A machine-learned model estimated all of the following values to approximate the stated functional; they are not calculations or measurements. Some random noise has been added.

The value we adopt for the ML-predicted r2SCAN+rVV10 relaxed separation work (lower of the values for leaving the impurity on the film or on the substrate) of Ce(111) deposited over 1.2e15 atoms/cm² of Zr on C54-type TiSi2(111) (remark: this method has passed no lab check, and failed one on pairs that react) is about 2.49 J/m2.
We consider Sr(111) on Ta-ended Ta2N(10-11) (ε-Fe2N structure) with a sheet density of 1.1e15 Zr atoms per cm² where the two meet (remark: not checked against measurements), for which the ML-predicted r2SCAN work of separation after relaxation is about 1.21 J/m².
For Os(0001) on CaF2(111) (fluorite structure) with 7.9 Cl atoms per square nanometre between them (remark: this method failed a lab check: a work of adhesion's change between two substrates), the relaxed separation work (lower of the values for leaving the impurity on the film or on the substrate) expected from ML-predicted r2SCAN+rVV10 is 0.3 J/m².
Next is ZrO2(210) (polar orthorhombic hafnia structure) coated with Mo(110), with B impurities at 5.2e14 cm⁻² at the boundary (remark: this method failed a lab check: a work of adhesion's change between two substrates), where ML-predicted r2SCAN+rVV10 puts the work of separation (relaxed, with the impurity staying on whichever surface gives the lower energy) at 2.1 J/m².
For Al(001) bonded to C40-type TaSi2(0001) with 4.1e14 atoms/cm² of S in between (remark: this method has passed no lab check, and failed one on pairs that react), ML-predicted r2SCAN+rVV10 gives the relaxed work of separation (impurity left on the energetically preferred surface) as about 1.63 J/m2.
We report the ML-predicted r2SCAN relaxed work of separation (impurity left on the energetically preferred surface) for the Ru(0001)/Si3N4(10-10) (β-silicon nitride structure) junction incorporating O impurities at 5.7e14 cm⁻² (remark: not checked against measurements) as 1.4 J/m².
Modelling Co(0001) on ScPO4(100) (zircon structure) with a sheet density of 1.2e15 F atoms per cm² where the two meet (remark: this method failed a lab check: a work of adhesion's change between two substrates) with ML-predicted r2SCAN+rVV10, one finds that the interfacial work of separation is about 0.5 J/m².
Here the relaxed separation work (lower of the values for leaving the impurity on the film or on the substrate) for the NiAl(110)/γ-LiAlO2-type LiAlO2(100) boundary decorated with a sheet density of 9.4e14 S atoms per cm² (remark: not checked against measurements) is given by ML-predicted r2SCAN as 0.4 J/m2.
This section concerns Al(111) on ε-TaN-type TaN(11-20) with 4.6e14 Cl atoms per square centimetre between them (remark: not checked against measurements), whose work of separation after relaxation in ML-predicted r2SCAN is about 0.5 J/m².
If ML-predicted r2SCAN is used for the interface between Ga(010) and rutile-type TiO2(110) containing 1/3 ML of F (remark: not checked against measurements), the resulting work of separation is 1.1 J/m2.
[ML-predicted r2SCAN+rVV10] The relaxed work of separation (impurity left on the energetically preferred surface) for Pd(111) in contact with ZrO2(-111) (baddeleyite structure) across an interface containing F at 3.0 atoms per nm² (remark: this method failed a lab check: a work of adhesion's change between two substrates) is 1.48 J/m2.
For the relaxed work of separation (impurity left on the energetically preferred surface) for an overlayer of Ag(111) on molybdenum disilicide-type MoSi2(001) with 12.0 atoms/nm² of O at the buried interface (remark: not checked against measurements), the ML-predicted r2SCAN value is about 0.1 J/m².
In the case of the CuAu(101)-on-tetragonal zirconia-type HfO2(101) interface carrying 8.9 F atoms per square nanometre (remark: not checked against measurements), the work of separation after relaxation from ML-predicted r2SCAN is 1.1 J/m2.
Within the ML-predicted r2SCAN+rVV10 approximation, the relaxed work of separation for the interface between W(110) and rhombohedral perovskite-type LaAlO3(11-20) containing an amount of N equivalent to 0.25 ML (remark: this method failed a lab check: a work of adhesion's change between two substrates) takes the value 2.04 J/m².
Result for Sb(0001) on Sc2O3(110) (bixbyite structure) with an amount of H equivalent to 1.25 ML between them (remark: this method failed a lab check: a work of adhesion's change between two substrates), ML-predicted r2SCAN+rVV10 level, work of adhesion (energy per area to part the interface into relaxed surfaces, leaving the impurity where the energy is lower): 0.44 J/m².
Density functional theory with ML-predicted r2SCAN puts the work of separation (relaxed, with the impurity staying on whichever surface gives the lower energy) for the interface between Cu3Au(111) and ZrO2(101) (tetragonal zirconia structure) containing 0.40 ML of P (remark: not checked against measurements) at 0.2 J/m².
